Estimated by a model fitted to DFT

{"formula": "Cmcm Fe3Al2Si4(010) on Fd-3m Ge(110)", "xc": "ML-predicted r2SCAN+rVV10", "remark": "this method failed a lab check: work of separation", "interface separation energy [J/m2]": 2.58}
{"formula": "KI(110) covered by MgPdF₆(011̄2)", "xc": "ML-predicted r2SCAN+rVV10", "interface separation energy [J/m2]": 0.47}
{"formula": "Pnnm Ti2Se(100) on Im-3m Na(110)", "xc": "ML-predicted r2SCAN+rVV10", "interface separation energy [J/m2]": 1.05}
{"formula": "YSe(100) covered by Ti(0001)", "xc": "ML-predicted r2SCAN+rVV10", "interface separation energy [J/m2]": 2.06}
{"formula": "Bi(011̄2) covered by Pt₃Ge(101)", "xc": "ML-predicted r2SCAN+rVV10", "interface separation energy [J/m2]": 1.76}
{"formula": "YPt₃(110) covered by TiB₂(101̄1)", "xc": "ML-predicted r2SCAN+rVV10", "interface separation energy [J/m2]": 4.25}
{"formula": "BP(100) covered by AgYTe₂(100)", "xc": "ML-predicted r2SCAN+rVV10", "interface separation energy [J/m2]": 1.47}
{"formula": "ThTe(110) covered by Ag(110)", "xc": "ML-predicted r2SCAN+rVV10", "interface separation energy [J/m2]": 1.63}
{"formula": "HgCdO₂(010) covered by TaN(101̄0) [P6̄m2]", "xc": "ML-predicted r2SCAN+rVV10", "remark": "this method failed a lab check: work of separation", "interface separation energy [J/m2]": 1.08}
{"formula": "ZnGeN₂(100) covered by NdHg(111)", "xc": "ML-predicted r2SCAN+rVV10", "remark": "this method failed a lab check: work of separation", "interface separation energy [J/m2]": 2.34}
{"formula": "CaIn₂P₂(101̄0) covered by Hf₅Si₃(101̄1)", "xc": "ML-predicted r2SCAN+rVV10", "remark": "this method failed a lab check: work of separation", "interface separation energy [J/m2]": 1.95}
{"formula": "P3121 GeO2(10-10) on I4/mcm Ba3SiO5(110)", "xc": "ML-predicted r2SCAN+rVV10", "interface separation energy [J/m2]": 2.67}
{"formula": "monoclinic HfZrO₄(001) [ferroelectric hafnia (100)] covered by Ta₅B₆(010)", "xc": "ML-predicted r2SCAN+rVV10", "remark": "this method failed a lab check: work of separation", "interface separation energy [J/m2]": 1.58}
{"formula": "NdCd(111) covered by Cu(111)", "xc": "ML-predicted r2SCAN+rVV10", "interface separation energy [J/m2]": 2.33}
{"formula": "ZrSi(010) covered by Zr₅Te₄(100)", "xc": "ML-predicted r2SCAN+rVV10", "interface separation energy [J/m2]": 1.06}
{"formula": "MnO₂(110) covered by TiO₂(110) [P4₂/mnm]", "xc": "ML-predicted r2SCAN+rVV10", "interface separation energy [J/m2]": 2.66}
{"formula": "P4/nmm PaAs2(001) on I4/m Ti4O5(001)", "xc": "ML-predicted r2SCAN+rVV10", "interface separation energy [J/m2]": 1.44}
{"formula": "BaZnOS(010) covered by Co₂MnSn(100)", "xc": "ML-predicted r2SCAN+rVV10", "remark": "this method failed a lab check: work of separation", "interface separation energy [J/m2]": 1.55}
{"formula": "AgCu₂PS₄(010) covered by SrSn(001)", "xc": "ML-predicted r2SCAN+rVV10", "remark": "this method failed a lab check: work of separation", "interface separation energy [J/m2]": 0.85}
{"formula": "YAlO₃(100) covered by Cu₃VS₄(110)", "xc": "ML-predicted r2SCAN+rVV10", "interface separation energy [J/m2]": 1.13}
{"formula": "CuAu(101) deposited on B-terminated aluminium diboride-structured TiB₂(0001)", "xc": "ML-predicted r2SCAN+rVV10", "remark": "this method has passed no lab check, and failed one on pairs that react", "work of interfacial separation per unit area [J/m2]": 3.31}
{"formula": "AgAlTe₂(101) covered by body-centered cubic W(110)", "xc": "ML-predicted r2SCAN+rVV10", "remark": "this method failed a lab check: work of separation", "interface separation energy [J/m2]": 2.03}
{"formula": "Pnma BaI2(001) on Pnnm FeAs2(010)", "xc": "ML-predicted r2SCAN+rVV10", "interface separation energy [J/m2]": 0.41}
{"formula": "BaSe₃(001) covered by PbTe(100)", "xc": "ML-predicted r2SCAN+rVV10", "interface separation energy [J/m2]": 0.34}